Task: estimate the ML-r²SCAN result for the (12$\bar{3}$2) face of rhombohedral GeZn (R$\bar{3}$m, rhombohedral).
Answer: work function 4.47 eV